Estimated by a model fitted to DFT

At the estimated HSE level, a vacancy of Sc next to a vacancy of Sc in cubic Sc2O3 (Ia-3) (remark: shallow levels aren't counted) shows an ε(−4/−6) − E$_{v}$ of 2.72 eV.

At the ML-HSE level, Fe$_{Ti}$–N$_{i}$ in rutile TiO$_{2}$ shows a pair binding energy for (Fe$_{Ti}$-N$_{i}$)$^{+1}$ formed from Fe$_{Ti}^{-1}$ + N$_{i}^{+2}$ (positive if bound) of 0.44 eV.

According to ML-predicted HSE, Ba$_{Zr}$–Mo$_{Zr}$ in monoclinic ZrO$_{2}$ has a pair binding energy for (Ba$_{Zr}$-Mo$_{Zr}$)$^{+2}$ formed from Ba$_{Zr}^{0}$ + Mo$_{Zr}^{+2}$ (positive if bound) of 0.21 eV.

At the surrogate HSE level, Zn$_{Si}$–H$_{i}$ in alpha-quartz SiO$_{2}$ shows a pair binding energy for p-type limit, E$_{F}$ = E$_{v}$ (positive if bound) of 0.71 eV.

According to ML-predicted HSE, Cu$_{i}$–F$_{i}$ in bixbyite In$_{2}$O$_{3}$ (Ia-3) (remark: shallow levels aren't counted) has an ε(+2/+1) − E$_{v}$ of 0.59 eV.

At the ML-estimated HSE level, Ca on Hf's site next to Re on Hf's site in monoclinic HfO2 (P21/c) shows a pair binding energy for (Ca$_{Hf}$-Re$_{Hf}$)$^{-4}$ formed from Ca$_{Hf}^{-2}$ + Re$_{Hf}^{-2}$ (positive if bound) of -0.8 eV.

According to ML-predicted HSE, C on Ga's site next to interstitial Cr in wurtzite GaN (P63mc) has a pair binding energy for (C$_{Ga}$-Cr$_{i}$)$^{+1}$ formed from C$_{Ga}^{+1}$ + Cr$_{i}^{0}$ (positive if bound) of 2.25 eV.

According to ML-predicted HSE, C$_{Hf}$–Se$_{O}$ in monoclinic ZrHfO$_{4}$ (Pc) (ordered alloy) has a pair binding energy for (C$_{Hf}$-Se$_{O}$)$^{0}$ formed from C$_{Hf}^{0}$ + Se$_{O}^{0}$ (positive if bound) of 2.31 eV.

At the surrogate HSE level, La$_{Al}$–Li$_{i}$ in alpha-Al$_{2}$O$_{3}$ (R-3c) shows a pair binding energy for p-type limit, E$_{F}$ = E$_{v}$ (positive if bound) of -0.27 eV.

At the ML-HSE level, P$_{S}$–Re$_{W}$ in 2H-WS$_{2}$ (P6$_{3}$/mmc) shows a pair binding energy for n-type limit, E$_{F}$ = E$_{c}$ (positive if bound) of 0.18 eV.

At the ML-estimated r²SCAN level, W$_{i}$ diffusion in cubic SiC (F-43m) (3C, charge state +4) shows a migration barrier of 2.73 eV.

According to ML-predicted HSE, Cu$_{i}$ diffusion in orthorhombic Si$_{2}$N$_{2}$O (Cmc2$_{1}$) (orthorhombic, charge state -1) has a migration barrier of 0.44 eV.

According to ML-estimated r²SCAN, N$_{i}$ diffusion in MgO (charge state -3) has a migration barrier of 1.82 eV.

At the ML-HSE level, Ni$_{Si}$–Cu$_{i}$ in Si shows a pair binding energy for (Ni$_{Si}$-Cu$_{i}$)$^{+1}$ formed from Ni$_{Si}^{0}$ + Cu$_{i}^{+1}$ (positive if bound) of 0.52 eV.

At the ML-predicted r²SCAN level, Be$_{i}$ diffusion in cubic C (Fd-3m) (diamond-cubic, charge state +2) shows a migration barrier of 0.86 eV.

At the surrogate HSE level, Si on B's site next to interstitial C in h-BN (P63/mmc) (remark: shallow levels aren't counted) shows an ε(+1/0) − E$_{v}$ of 2.52 eV.